| crystal | symmetry | system | functional | remark | result |
|---|---|---|---|---|---|
| Zn3InB2 | R-3m | - | ML-r2SCAN | - | predicted band gap 0.00 eV |
| La3In/AlN (10-10) interface | - | - | ML-r2SCAN | - | interface energy 1.09 J/m² |
| Fm-3m SnTe (111) on I41/amd TaBO4 (110) | - | - | ML-r²SCAN+rVV10 | this method failed a lab check | work of separation 0.29 J/m² |
| Si3C4 | Pbam | - | ML-r2SCAN | - | predicted band gap 1.15 eV |
| Ca4S3 | R-3m | - | ML-r2SCAN | - | plasma frequency 1.31 eV |
| Sc17NaSi2S14 | Cmcm | - | ML-HSE06 | - | predicted band gap 0.00 eV |
| Mg2Pt5Au | Pbam | - | ML-r²SCAN, from the Fermi surface | - | mean plasma frequency 4.74 eV |
| CuIr2Pt | P4mm | - | ML-r2SCAN | - | predicted band gap 0.00 eV |
| Ca2Au4SnGe3 | P-4m2 | - | ML-HSE06 | - | predicted band gap 0.00 eV |
| amorphous Al68N24H8 at 2.348 g/cm³ | - | - | ML-r2SCAN | a learned potential made the glass | static dielectric constant 13.0 |
| Ir5Ni3AlTa2 | Cmcm | - | ML-r2SCAN | - | formation energy -0.57 eV/atom |
| amorphous SiO2/HfO2 with an oxide layer of 50% W and 50% Y | - | - | ML-r2SCAN | a learned potential made the glass; this method failed a lab check; the HfO2 is largely crystalline | threshold shift -0.237 V |
| Hf4InN3 | P63/mmc | - | ML-r2SCAN | - | resistivity at 300 K 44.5 μΩ cm |
| non-crystalline Ge0.41Ga0.33Se0.21As0.05 | - | - | ML-r²SCAN+rVV10 | a learned potential made the glass | density 5.15 g/cm³ |
| Ag3Co2PaO6 | C2/m | - | ML-HSE06 | - | predicted band gap 2.45 eV |
| Sr2NaO | Cmme | neutral vacant Sr site (VSr), strontium-rich environment | ML-r2SCAN | - | formation energy 1.70 eV |
| non-crystalline Se0.45Mg0.22Si0.21Te0.12 | - | - | ML-r²SCAN+rVV10 | a learned potential made the glass | density 3.66 g/cm³ |
| BiOI monolayer on a Ti (10-11) electrode | - | - | ML-r²SCAN+rVV10 | - | unrelaxed work of separation 1.37 J/m² |
| MgNaAs | F-43m | - | ML-HSE06 | - | predicted band gap 1.76 eV |
| Au2RhSr5 | C2/c | - | ML-r2SCAN | - | predicted band gap 0.00 eV |
| (1 1 -2) GaIn3Pt surface | C2/m | - | ML-r2SCAN | - | work function 4.15 eV |
| Sn19Ag8Mg2Ba6 | C2/m | - | ML-r2SCAN | - | plasma frequency 2.82 eV |
| (1 0 0) CrTi4Te2 surface | I4/mcm | - | ML-r2SCAN | - | surface energy 0.68 J/m2 |
| MoSn2Al2BeO9 | Imm2 | native Be interstitial (Be_i) | ML-HSE06 | further charges may be stable | transition level above valence band (+1/0) 1.94 eV |